These calculated values have been blurred a little, so none is exact

Task: estimate the approximate HSE06 result for the 1NN complex of Hf at a site normally held by La with a single F atom replacing O in hexagonal La2O3 (space group P-3m1).
Answer: ε(+1/-1) − E_V 4.26 eV

Q: What does approximate HSE06 give for the nearest-neighbour configuration of C occupying one O site and a single C atom replacing Al in α-Al2O3 (remark: a level of C_Al–C_O may be missing)?
A: The transition level above valence band (+3/0) is 3.34 eV.